Estimated by a model fitted to DFT

estimated r2SCAN+rVV10 predicts that SrAg₅(0001) (P6/mmm) on Rb₂HgO₂(001) (I4/mmm) (remark: this method failed a lab check: work of separation) has a work of separation per unit area of 0.32 J m-2.

estimated r2SCAN+rVV10 gives ThIr₅(0001) (P6/mmm) on Zn(10-10) (P6₃/mmc) a work of separation per unit area of 4.27 J m-2.

estimated r2SCAN+rVV10 gives SrPd₅(10-10) (P6/mmm) on LiTa₃O₈(010) (C2/c) (remark: this method failed a lab check: work of separation) a work of separation per unit area of 1.58 J m-2.

estimated r2SCAN+rVV10 predicts that TiH₂(112) (I4/mmm) on Mo(110) (Im-3m) has a work of separation per unit area of 3.34 J m-2.